Predictions of a model fitted to DFT

ML-r2SCAN+D3 run on amorphous Ge51Si8Sb4Se30Te7 (remark: a learned potential made the glass) finished: formation energy E_f = 0.0 eV/atom
ML-r2SCAN+D3 run on amorphous germanium-silicon-antimony-selenium (26 at.% Ge, 8 at.% Si, 25 at.% Sb and 41 at.% Se) (remark: a learned potential made the glass) finished: formation energy E_f = -0.1 eV/atom